# Learned estimates of DFT results for known or invented materials (not first-principles results)

Crystal	Space group	System	Theory	Remark	Result
amorphous Ga45Pt36Al19 oxide	-	-	ML-r2SCAN+rVV10	a learned potential made the glass	mass per unit volume 6.06 g/cc
amorphous SiO2/HfO2 with an oxide layer of 75% Yb and 25% Ca	-	-	ML-DFT (r2SCAN)	a learned potential made the glass; this method failed a lab check; the HfO2 is largely crystalline	ΔVT -0.439 V
Sr3SeO6	R-3	(11-20) surface, from the bulk band edges	ML-hybrid DFT (HSE06)	-	IP 5.23 eV
AgGa₅Te₈(1 0 0) surface	#5	-	ML-DFT (r2SCAN)	-	IP 5.13 eV
melt-quenched amorphous Si-Ta-O-N (cation ratio Si:Ta = 84:16, N/(N+O) = 0.12)	-	-	ML-DFT (r2SCAN)	a learned potential made the glass	estimated E_gap (incl. tail states) 2.89 eV
AlAsO₄	#84	As_Al + Al_As antisite pair, charge: 0	ML-DFT (r2SCAN)	-	antisite pair formation energy (nearby sites) 2.42 eV
amorphous SiO₂/HfO₂ with a mixed-oxide dipole layer (50% Cs, 50% Zr)	-	-	ML-DFT (r2SCAN)	a learned potential made the glass; this method failed a lab check; the HfO2 is largely crystalline	ΔVT -1.140 V
GaGeTe(0001) [R3̄m] on top of Ba₂MgWO₆(100) [Fm3̄m]	-	-	ML-r2SCAN+rVV10 with HSE06 band edges	-	valence-band edge of GaGeTe above that of Ba₂MgWO₆ 2.08 eV